ordered NaLiZn0.5Hg0.5Se2 in C2/m, monoclinic / ML-HSE06 / estimated energy band gap: 2.15 eV
Ba2PtBi2 in C2/m / ML-HSE06 / estimated energy band gap: 0.00 eV
Na3TaZr2O6 in P-6m2, hexagonal / ML-HSE06 / estimated energy band gap: 1.60 eV
Zn3B14C6N8 in P-3, trigonal / ML-HSE06 / estimated energy band gap: 1.15 eV
Ca4Si3Hg5BS16 in Fmm2, orthorhombic / ML-HSE06 / estimated energy band gap: 0.04 eV
KY5V2O13 in C2/m / ML-HSE06 / estimated energy band gap: 4.13 eV
BaTi in P-6m2 / ML-HSE06 / estimated energy band gap: 0.00 eV
NaGeP in P63mc, hexagonal / ML-HSE06 / estimated energy band gap: 1.20 eV
VCo3Cl13 in P312, trigonal / ML-HSE06 / estimated energy band gap: 1.31 eV
Be4AlHC2O in P63mc, hexagonal / ML-HSE06 / estimated energy band gap: 2.42 eV
RbBaInP2 in C2/m, monoclinic / ML-HSE06 / estimated energy band gap: 1.43 eV
CsLiTiO3 in P-1, triclinic / ML-DD-r2SCANH with spin-orbit coupling / estimated energy band gap: 7.22 eV